Ti2SiC [#63] by ML-r2SCAN → bulk modulus under hydrostatic loading 185 GPa
Gd(SO3)F [#11] by ML-r2SCAN → bulk modulus under hydrostatic loading 50 GPa
Cs8TaO6 [P-1] by ML-r2SCAN → bulk modulus under hydrostatic loading 16 GPa
La2Si2Ag7Pd4Au [P-62m] by ML-r2SCAN → bulk modulus under hydrostatic loading 107 GPa
VAu2 [#139] by ML-r2SCAN → bulk modulus under hydrostatic loading 139 GPa
Hf4O5N2 [#1] by ML-r2SCAN → bulk modulus under hydrostatic loading 232 GPa
full-Heusler ScCo2Ga by ML-r2SCAN → bulk modulus under hydrostatic loading 118 GPa
Y2Hf2Co3 [#166] by ML-r2SCAN → bulk modulus under hydrostatic loading 84 GPa
SrRh4Al8 [#12] by ML-r2SCAN+U → bulk modulus under hydrostatic loading 118 GPa
Mg7Al22O40 [#8] by ML-r2SCAN → bulk modulus under hydrostatic loading 201 GPa
Na3Sb2S [P-62m] by ML-r2SCAN+rVV10 → bulk modulus under hydrostatic loading 30 GPa
LaPd2B [P6222] by ML-r2SCAN → bulk modulus under hydrostatic loading 118 GPa